Estimates, from a fitted model

# ML-estimated band gap [electron volts]
In₀.₅₂Al₀.₇As₀.₄₈P₀.₃ = 1.28
Co₀.₁₆O₁.₈₄ = 2.51
Cd₀.₂₁Hg₀.₇₉Te = 0.11
Sr₃H₁₄Se₃N₂O₁₆ = 4.91
CoBrO = 2.49
Ag2Sc2GeO6 = 3.34
Zn₄SnP₄ = 1.06
Gd₂Se₁.₇S₀.₃O (P2₁/c) = 2.41
Rb₂Se₀.₉S₀.₁ = 2.31
K₂GeSe₃ = 2.28
TlPrO₀.₀₄Te₁.₉₆ = 0.92
LiBiSe2 = 0.21
Mg₀.₉₇Hg₀.₀₃Te = 3.13
As₀.₃₂P₀.₆₈ = 0.19
SrNdLiS₃ = 3.25
InLi₁.₇₅Sb₃.₀₄₇₅Er₂.₇₀₂₅Te₁₁ = 0.51
Li3B6BrO10 = 7.02
RbNaMg2O3 = 4.83
Y₄Hf₃O₁₂ = 5.46
Na₂ZnHfSe₄ = 2.08
MnP0.92As0.08S3 = 2.87
Gd₂ZnTeO₆ = 4.01
K₂Tl₂PbS₄ = 1.74
HgBr₁.₉₅Cl₀.₀₅ = 3.37
Li₂Pr₆Eu₃Al₂Se₁₆ = 1.69
Cu₂.₀₅Cd₀.₀₉₈Mn₀.₈₈₂Sn₀.₉₉Se₄ = 1.21
Al₃Tl₂Ag₃S₅ = 2.20
CdTe₀.₉₉Pt₀.₀₁ = 1.45
NaSnAsSe₄ = 1.69
Ba2As0.92Sb1.08S5 = 1.93
AlFe(BiO3)2 = 2.38
P1.9Cs0.1S3 = 2.88